Surrogate-model predictions

bixbyite In2O3, Ge atom at an interstitial site with charge +4; ML-HSE06; diffusion barrier 1.58 eV